{"compound": "vanadium metal", "space_group": "P6_3/mmc", "system": "isolated Sr impurity", "method": "ML-r²SCAN", "solution energy relative to the elemental solute [eV]": 4.65}
{"compound": "In0.375Ga0.625As0.5625Sb0.4375/In0.875Ga0.125As on InAs0.8125Sb0.1875(001)", "method": "ML-HSE06+SOC", "remark": "this method failed a lab check", "CBO (In0.875Ga0.125As − In0.375Ga0.625As0.5625Sb0.4375) [eV]": -0.29}
{"compound": "Al1 Na1 P1 (0001)", "space_group": "P-3m1", "method": "ML-r²SCAN", "E_vac − EF [eV]": 2.59}
{"compound": "K0.5Ag0.5Ta0.5Nb0.5O3/LaGa0.5In0.5O3 heterojunction, coherently strained to (001)-oriented La0.5Bi0.5In0.5Y0.5O3", "method": "an ML model of a dielectric-dependent hybrid+SOC", "remark": "this method failed a lab check", "CBO (LaGa0.5In0.5O3 − K0.5Ag0.5Ta0.5Nb0.5O3) [eV]": 1.65}
{"compound": "cobalt(II,III) oxide (100) (Fd-3m)/cadmium telluride (100) (F-43m) heterojunction", "method": "ML-r2SCAN+rVV10 with HSE06 band edges", "VBO (Co3O4 − CdTe) [eV]": -1.31}
{"compound": "C5H7BClNO2", "space_group": "R3c", "method": "ML-HSE", "predicted band gap Eg [eV]": 5.34}
{"compound": "Co5 Cu1 P1", "space_group": "P4/mmm", "method": "ML-r2SCAN, from the Fermi surface", "average plasma frequency [eV]": 4.53}
{"compound": "Ca1 O8 Ru1 V2", "space_group": "C2/m", "method": "ML-r²SCAN", "hole mass [mₑ]": 6.7}